## amorphous As15Ge11Te74
ML-r2SCAN+D3 results
remark: a learned potential made the glass
form. energy: 0.11 eV atom⁻¹

## Li2Ge3O6 (P1)
ML-r2SCAN+U results
incompressibility: 71 GPa

## BiScO3/La0.5Bi0.5Al0.25Sc0.75O3 on KNbO3(001)
an ML model of a dielectric-dependent hybrid + spin-orbit coupling results
remark: this method failed a lab check
band offset CBM(La0.5Bi0.5Al0.25Sc0.75O3) − CBM(BiScO3): 0.19 eV

## Pt (Pm-3n), Ag at infinite dilution
ML-r2SCAN results
ΔH_sol (elemental solute reference): 0.06 eV

## BeO (11−20)/CuAu (101) interface
ML-r2SCAN+rVV10 with HSE06 band edges results
n-type barrier height: 5.47 eV

## YbGaAlSe2S2 (P4), (101) surface
ML-r2SCAN results
surface energy γ: 0.50 J/m²

## Fe2Pd (Immm), (001) slab
an ML model of the study of adsorption in HSE06 (starting from r2SCAN's structures) results
adsorption energy E_ads of S at the HSE06 level: -2.21 eV

## GeB2 (P6/mmm)
ML-PBEsol results
ρ(300 K): 5.1 μΩ-cm

## La5Y5Al4Ir6 (R3m)
ML-r2SCAN results
ρ(300 K): 212 μΩ-cm

## Ca2Te3O8 (C2/c), (10-1) slab
an ML model of the study of adsorption in HSE06 (starting from r2SCAN's structures) results
OH adsorption energy (HSE06): 1.95 eV

## Li2PdO2 (001) grown on NaBr (100)
ML-r2SCAN+rVV10 results
remark: this method failed a lab check
interfacial work of separation: 0.44 J/m²

## amorphous Ga69Ta31 at 3.013 g/cm³
ML-r2SCAN results
remark: a learned potential made the glass
static dielectric constant: 18.7

## BeP2 (110)/RbHoS2 (10-11) stack
ML-r2SCAN+rVV10 with HSE06 band edges results
remark: 4f levels left out
band offset VBM(BeP2) − VBM(RbHoS2): 1.16 eV

## Nd3TiSb5 (P6_3/mcm)
ML-r2SCAN+rVV10 results
remark: 4f levels left out
predicted Eg: 0.00 eV

## Na3LiV3InO14 (P-1), at a temperature of 300 K
ML-r2SCAN results
phonon thermal conductivity of the isotopically pure crystal: 1.04 W m⁻¹ K⁻¹

## CdAl2O4 (I-4)
ML-r2SCAN results
electronic dielectric permittivity εel (r2SCAN meta-GGA): 2.99

## MgRuO4 (P6/mmm)
ML-r2SCAN results
incompressibility: 151 GPa

## ZnCu2BOF7 (P4/n), (100) slab
ML-r2SCAN+U+rVV10 results
surface energy γ: 0.52 J/m²

## HfAs4 (C2/c), (001) surface
ML-r2SCAN results
work function: 5.01 eV

## Rb2MnNp2S6 (C2/m), (22-1) surface
ML-r2SCAN+rVV10 results
VBM depth below vacuum: 4.11 eV

## amorphous zirconium-tellurium (15 at.% Zr and 85 at.% Te)
ML-r2SCAN+rVV10 results
remark: a learned potential made the glass
density (d): 5.56 g/cc

## Sn2Sb6As3P9 (Pnnm)
ML-r2SCAN results
average electron effective mass: 0.35 m₀

## CuMgP2O7 (P-1)
ML-r2SCAN+U results
mh: 13.1 m₀

## La2Mg3In2Pd5 (Pmn2_1)
ML-r2SCAN results
predicted Eg: 0.00 eV